Estimates, from a fitted model

Columns: ML-estimated electrical resistivity [μΩ cm]; ML-estimated volume per atom [Å³]; ML-estimated volume modulus [GPa]
Ir0.9409Mn0.0291Te2: 186, 23.8, 95
MnCu$_2$Si$_2$ (manganese copper silicide): 46.6, 12.98, 131
gadolinium ditelluride (GdTe$_2$): 53, 29.3, 60
PrRh2B2: 47.6, 14.43, 159
La$_{0.23}$Dy$_{0.77}$P (lanthanum dysprosium phosphide): 89, 23.7, 93
Sc-Co-Ni compound ScCo$_2$Ni$_9$: 14.1, 11.63, 184
Nd-Ga-Co compound NdGa$_4$Co: 34.3, 17.52, 95
LiCoP: 73, 12.88, 66
SrNi2Sb9 (P6/mmm): 72, 25.1, 68
YNb$_6$Ge$_3$Ru$_3$: 122, 16.79, 192
Rh9Nb2In8: 33.4, 16.40, 168
BaNi2Ge4: 59, 18.74, 84
La-V-Bi compound LaVBi$_3$: 108, 28.0, 60
Au-Pt-Pb compound Au$_{1.92}$Pt$_{0.08}$Pb$_{0.951}$: 45.7, 20.5, 97
Ho11Ni4Al9 (Cmmm): 57, 21.4, 73
SnGe$_2$ (tin germanide): 37.1, 26.3, 64
NaNiP: 67, 16.62, 58
Au0.2Cu0.8GeNd: 119, 20.8, 88
GdGe4Pt4S2 (I-42m, no. 121): 129, 17.93, 143
Ca-Ni-Bi compound CaNiBi: 56, 22.8, 62
Si$_3$Cu$_{28}$: 8.2, 11.80, 140
ZnNb$_3$S$_6$ (zinc niobium sulfide): 246, 18.98, 85
CeAl$_{1.4}$P$_{0.6}$ (cerium aluminum phosphide): 81, 22.4, 79
Al0.05Cd0.95Ni3C: 50, 11.29, 175
Zr$_2$TiC$_3$ (zirconium titanium carbide): 42.8, 12.33, 224
Cu$_{0.05}$PdTi$_{0.5}$Te$_{1.5}$ (copper palladium titanium telluride): 114, 22.2, 64